Properties predicted by machine learning for known or invented materials (not first-principles results).

Crystal; Space group; Case; Theory; Remark; Result
InP/In0.125Al0.5625Ga0.3125As0.375Sb0.625 on GaSb(001); -; -; ML-HSE06+SOC; this method failed a lab check; valence band offset Ev(InP) − Ev(In0.125Al0.5625Ga0.3125As0.375Sb0.625) -0.48 eV
AcP3O9; C2221; Ac vacancy; ML-r2SCAN with HSE06 band edges; further charges may be stable; (0/-) charge transition level above the VBM 1.54 eV